Machine-learning estimates, not calculations

L12 ScRh3(100)/β-NaN3(01-12) interface by ML-predicted r2SCAN+rVV10 (remark: this method failed a lab check: work of separation) → W_sep 0.9 J/m2
cubic PrB6(111)/rock-salt ThP(100) interface by ML-predicted r2SCAN+rVV10 → W_sep 1.4 J/m2
orthorhombic Ir2Si(100)/tetragonal CoPt(100) interface by ML-predicted r2SCAN+rVV10 → W_sep 4.7 J/m2
Fe(110) on TaB(101) (CrB structure) by ML-predicted r2SCAN+rVV10 (remark: this method has passed no lab check, and failed one on pairs that react) → W_sep 4.2 J/m2
Pm-3m TmIn3(110) on Fd-3m TiW(110) [bcc (110)] by ML-predicted r2SCAN+rVV10 → W_sep 3 J/m2
P6/mmm ZrB2(11-20) on Pm-3m ScAl3(100) by ML-predicted r2SCAN+rVV10 → W_sep 3.2 J/m2
WSi2(001) (molybdenum disilicide type) covered by Au(001) by ML-predicted r2SCAN+rVV10 (remark: this method has passed no lab check, and failed one on pairs that react) → W_sep 2.9 J/m2
Imm2 Cu2SnTe3(121) on Fm-3m Al(111) by ML-predicted r2SCAN+rVV10 → W_sep 0.9 J/m2
CsCl-type TmTl(111)/hexagonal PbI2(0001) interface by ML-predicted r2SCAN+rVV10 (remark: this method failed a lab check: work of separation) → W_sep 1.1 J/m2
cubic Fe(100)/trirutile MgTa2O6(100) interface by ML-predicted r2SCAN+rVV10 (remark: this method failed a lab check: work of separation) → W_sep 1.3 J/m2
cubic FeNi3(110)/rhombohedral RbNdSe2(10-11) interface by ML-predicted r2SCAN+rVV10 (remark: this method failed a lab check: work of separation) → W_sep 1.3 J/m2
Pm-3m YPt3(100) on I41/a BaMoO4(001) by ML-predicted r2SCAN+rVV10 (remark: this method failed a lab check: work of separation) → W_sep 1.2 J/m2
cubic C(111)/rhombohedral CdCl2(0001) interface by ML-predicted r2SCAN+rVV10 → W_sep 0.1 J/m2
cubic CdS(100)/orthorhombic Sr2Sn(001) interface by ML-predicted r2SCAN+rVV10 → W_sep 1.2 J/m2
Pm-3m RuAl(100) on P42/mnm CoGa3(111) by ML-predicted r2SCAN+rVV10 → W_sep 4.7 J/m2
LiCl(001) (rock salt type) covered by Ag(001) by ML-predicted r2SCAN+rVV10 (remark: this method failed a lab check: a work of adhesion's change between two substrates) → W_sep 0.4 J/m2
orthorhombic PtSi(100)/hexagonal MoN(10-10) interface by ML-predicted r2SCAN+rVV10 → W_sep 2.7 J/m2
orthorhombic Ir2Si(100)/cubic Co2MnGa(110) interface by ML-predicted r2SCAN+rVV10 → W_sep 4.1 J/m2
R-3 NaBiO3(0001) on R-3c RhF3(01-12) by ML-predicted r2SCAN+rVV10 → W_sep 0.5 J/m2
P213 CoSi(110) on Pa-3 ZnSe2(110) by ML-predicted r2SCAN+rVV10 (remark: this method failed a lab check: work of separation) → W_sep 1.3 J/m2
rhombohedral NiS(11-20)/trigonal La2O3(01-11) interface by ML-predicted r2SCAN+rVV10 (remark: this method failed a lab check: work of separation) → W_sep 0.9 J/m2
Pm-3m Pd3Sn(111) on Pm-3m NbIr3(111) by ML-predicted r2SCAN+rVV10 → W_sep 4.3 J/m2
α-V2C(110)/tetragonal Zr3GeO8(001) interface by ML-predicted r2SCAN+rVV10 (remark: this method failed a lab check: work of separation) → W_sep 2.8 J/m2
Mn5Si3-type Y5Si3(10-10)/hexagonal Zr5Al3C(10-11) interface by ML-predicted r2SCAN+rVV10 → W_sep 2.7 J/m2
delafossite PtCoO2(0001)/hexagonal NbSe2(0001) interface by ML-predicted r2SCAN+rVV10 → W_sep 3 J/m2
Al-terminated Ti2AlC(0001) (211 MAX type) covered by Ru(0001) by ML-predicted r2SCAN+rVV10 (remark: this method has passed no lab check, and failed one on pairs that react) → W_sep 4.6 J/m2
cubic V3Sn(100)/tetragonal Ta4N5(001) interface by ML-predicted r2SCAN+rVV10 → W_sep 3.2 J/m2
cubic VN(100)/monoclinic Sr2Ru3O10(10-1) interface by ML-predicted r2SCAN+rVV10 → W_sep 3.2 J/m2
cubic Pd16S7(110)/cubic BP(110) interface by ML-predicted r2SCAN+rVV10 (remark: this method failed a lab check: work of separation) → W_sep 2.6 J/m2
AgMg(110) on N-ended Ta2N(0001) (ε-Fe2N structure) by ML-predicted r2SCAN+rVV10 (remark: this method has passed no lab check, and failed one on pairs that react) → W_sep 1.9 J/m2
P63/mcm Ti5Si3(10-10) on Cmcm CrB(010) by ML-predicted r2SCAN+rVV10 → W_sep 5.2 J/m2
hexagonal Pm(0001)/orthorhombic NbB(111) interface by ML-predicted r2SCAN+rVV10 → W_sep 3.2 J/m2